Machine-learning estimates, not calculations

ML-estimated HSE06 predicts that Be on Si's site next to C on Si's site in α-quartz SiO2 has a charge-conserving binding energy for Be_Si(-2) + C_Si(0) → Be_Si–C_Si(-2) of 0.34 eV.

estimated HSE06 predicts that a complex of an Y_Zn substitution and an extra, interstitial fluorine atom in wurtzite ZnO has a complex binding energy, Y_Zn(+1) + F_i(0) → Y_Zn–F_i(+1) of 0.56 eV.

estimated HSE06 predicts that a vacant Si site next to a single Mn atom replacing Si in Si2N2O [Cmc21] has a reaction energy gain for Mn_Si(-1) + v_Si(-2) → Mn_Si–v_Si(-3) of 0.31 eV.

ML-estimated HSE06 predicts that the Be_Zr-Mg_Zr pair in monoclinic ZrO2 [P21/c] has a fixed-charge binding energy for Be_Zr(-2) + Mg_Zr(-2) → Be_Zr–Mg_Zr(-4) of -0.42 eV.

ML-estimated HSE06 gives the Mn_Ga-Zr_Ga complex in zinc-blende GaAs [F-43m] a binding energy (positive if they attract) (Fermi level at the valence band's top) of 0.06 eV.

ML-estimated HSE06 predicts that a single Be vacancy immediately neighbouring the C_Be substitutional defect in wurtzite BeO has a binding energy (Fermi level at mid-gap) of 3.16 eV.

surrogate HSE06 gives the Re_Ga-N_i pair in wurtzite GaN [P63mc] a stabilization energy of the pair in Re_Ga(+2) + N_i(+1) → Re_Ga–N_i(+3) of -0.2 eV.

ML-predicted HSE06 predicts that a complex of a sulfur atom occupying an oxygen site and strontium at a lanthanum site in A-La2O3 has a binding energy when E_F lies at the conduction band's bottom of 0.15 eV.

ML-HSE06 gives a selenium atom occupying an oxygen site next to zinc replacing a gallium atom in monoclinic Ga2O3 a charge-neutral pair binding energy of 1.07 eV.

ML-predicted HSE06 predicts that In on Al's site next to interstitial vanadium (V, which isn't a vacancy) in wurtzite AlN [P63mc] has a pairing energy for In_Al^× + vanadium_i^× → (In_Al-vanadium_i)^× (energy cost of separating the pair) of 0.33 eV.

ML-estimated HSE06 predicts that Cl on the O site next to Si substituting for Cu in cuprite Cu2O has a binding energy (positive if they attract) (Fermi level at the valence band's top) of -1.32 eV.

surrogate HSE06 gives a nearest-neighbor pair of an extra, interstitial sodium atom and a Hf_Si substitution in SiGe, ordered as zinc blende (the real alloy is random) a binding energy of the +1 complex of 0.18 eV.

ML-estimated HSE06 predicts that Ga on the O sublattice directly beside substitutional Nb on the In site in bixbyite In2O3 [Ia-3] has a binding energy (positive if they attract) (between neutral defects) of 1.97 eV.

ML-predicted HSE06 gives Sr on Al's site next to interstitial Cu in theta-Al2O3 [C2/m] a binding energy (positive if they attract) (between neutral defects) of 6 eV.

surrogate HSE06 predicts that the Zn-on-Zr substitution and one H atom in an interstitial position on neighbouring sites in HfZrO4 [Pc] (an ordered alloy) has a binding energy evaluated at the host's own trapped hole's level of 0.43 eV.

estimated HSE06 gives a nearest-neighbor pair of substitutional yttrium on the molybdenum sublattice and a niobium atom occupying a molybdenum site in 2H-MoS2 [P63/mmc] a binding energy (positive if they attract) (Nb_Mo(-1) + Y_Mo(-1) + h⁺ → Nb_Mo–Y_Mo(-1)) of -0.08 eV.

surrogate hybrid DFT (HSE06) gives vanadium at an interstitial site paired with a Sc substitutional on Ga in GaP a binding energy (positive means attraction) for neutral defects of 0.34 eV.

estimated HSE06 predicts that the 1NN complex of As substituting for In with a single Ca atom replacing In in zinc-blende InP has an equilibrium binding energy at mid-gap of 0.69 eV.

ML-estimated HSE06 gives substitutional As on the In site immediately neighbouring Re occupying one Ga site in CuAu-I ordered InGaAs2 [P-4m2] (an ordered alloy) a binding energy (positive if they attract) (between neutral defects) of 0.44 eV.

estimated HSE06 predicts that a complex of nitrogen in place of one selenium atom and a chromium atom at an interstitial site in bulk 2H-WSe2 has a pair binding energy at total charge 0 of 0.86 eV.

estimated HSE06 predicts that substitutional Ge on the C site and the Bi-on-C substitution on neighbouring sites in 4H-SiC [P63mc] has a defect-pair binding energy for Bi_C(+1) + Ge_C(0) → Bi_C–Ge_C(+1) of -0.14 eV.

surrogate HSE06 gives the nearest-neighbour pair of one S atom in place of a host F atom and a single Br atom replacing F in fluorite CaF2 a binding energy of the pair in charge state +3 of 2.23 eV.

ML-predicted HSE06 predicts that C on Si's site next to Na on Si's site in β-Si3N4 has a pair binding energy (C_Si(+1) + Na_Si(0) → C_Si–Na_Si(+1)) of 2.14 eV.

ML-predicted HSE06 gives the O_Ge-Ti_Ge pair in α-quartz GeO2 [P3121] a binding energy at E_F = mid-gap of 0.64 eV.